Machine-learning estimates, not calculations

When a P-421m AgYTe2 (001)/Fd-3m Lu2Ti2O7 (100) junction is calculated with surrogate r²SCAN+rVV10, the work of separation (WoS) is 1.07 J m⁻².
We ran surrogate r²SCAN+rVV10 on an I41md NbP (103)/Pm-3m VIr3 (110) junction and found that its work of separation (WoS) is 4.11 J m⁻².
When a P6/mmm NbB2 (0001)/F-43m GaAs (111)A junction is calculated with surrogate r²SCAN+rVV10 (remark: this method failed a lab check: work of separation), the work of separation (WoS) is 3.07 J m⁻².
When Cmcm TaB(010) on P4mm BaTiO3(100) is calculated with surrogate r²SCAN+rVV10 (remark: this method failed a lab check: work of separation), the work of separation (WoS) is 3.29 J m⁻².
When Ccce AuSn4(001) on F-43m NiMnSb(110) is calculated with surrogate r²SCAN+rVV10, the work of separation (WoS) is 1.5 J m⁻².
When a Pm-3m TiIr3 (110)/P4/mmm TiAlN2 (110) [rock salt (100)] junction is calculated with surrogate r²SCAN+rVV10, the work of separation (WoS) is 3.14 J m⁻².
We ran surrogate r²SCAN+rVV10 on a Fd-3m YPt2 (111)/P63/mmc GaS (0001) junction (remark: this method failed a lab check: work of separation) and found that its work of separation (WoS) is 1.05 J m⁻².
When a P213 RhSi (110)/I41/a CaZnF4 (101) junction is calculated with surrogate r²SCAN+rVV10 (remark: this method failed a lab check: work of separation), the work of separation (WoS) is 1.1 J m⁻².
When a Fm-3m Au (111)/I-42d AgAlTe2 (101) junction is calculated with surrogate r²SCAN+rVV10 (remark: this method failed a lab check: work of separation), the work of separation (WoS) is 1.02 J m⁻².
We ran surrogate r²SCAN+rVV10 on an I4/mmm TiAl3 (001)/Fd-3m LiGa (111) junction and found that its work of separation (WoS) is 1.65 J m⁻².
We ran surrogate r²SCAN+rVV10 on a Pm-3n Mo3Si (110)/P42/mnm RuIn3 (101) junction (remark: this method failed a lab check: work of separation) and found that its work of separation (WoS) is 3.76 J m⁻².
We ran surrogate r²SCAN+rVV10 on an I4/mcm CoSn2 (110)/I4/mcm W2B (101) junction and found that its work of separation (WoS) is 3.4 J m⁻².
When a R-3m PdCoO2 (01-12)/Immm Ti3B4 (001) junction is calculated with surrogate r²SCAN+rVV10, the work of separation (WoS) is 3.47 J m⁻².
We ran surrogate r²SCAN+rVV10 on Pm-3m SmRh(110) on P21/c MoO2(10-1) and found that its work of separation (WoS) is 2.57 J m⁻².
When a P4/nmm LaCuOS (001)/P-3m1 CaZn2As2 (10-11) junction is calculated with surrogate r²SCAN+rVV10, the work of separation (WoS) is 1.41 J m⁻².
We ran surrogate r²SCAN+rVV10 on an I4/mcm Mo5Si3 (100)/P6222 NbSi2 (10-10) junction and found that its work of separation (WoS) is 4.26 J m⁻².